orthorhombic PbMo₂S₆(010) (Aem2) / ML-r²SCAN+rVV10 / surface energy 0.3 J m⁻²